About these data: all values are estimated by a machine-learned model of the named method and are neither calculated nor measured. Some random noise has been added.

The ML-predicted HSE06 binding energy (neutral pair relative to its separate neutral parts, positive if bound) for a pair of adjacent defects in ZrSiO4 (I41/amd) comprising Ti occupying one Si site and Br at a site normally held by O is about 1.8 eV.
Density functional theory with ML-predicted HSE06 puts the binding energy (neutral pair relative to its separate neutral parts, positive if bound) for an extra Ti atom on the monolayer and one Ca atom in place of a host Te atom side by side in monolayer MoTe2 at 0.5 eV.
The ML-predicted HSE06 prediction for the pair stabilization energy (energy saved by combining two neutral defects into a neutral complex) of the Re_Cu substitutional defect next to the V_O defect in cuprite Cu2O is 1.1 eV.
The ML-predicted HSE06 complex binding energy (sum of the two neutral formation energies minus that of the neutral pair) for N on the As sublattice directly beside one Zr atom in place of a host In atom in In0.5Ga0.5As, with In and Ga in alternate (001) planes (the real alloy is mostly random) is 1.2 eV.
The short answer is that the ML-predicted HSE06 pair binding energy (energy of the isolated neutral defects minus that of the neutral pair) for a single Ge atom replacing Ga and H substituting for Sb in adjacent positions in the zinc-blende GaSb lattice is 1.38 eV.
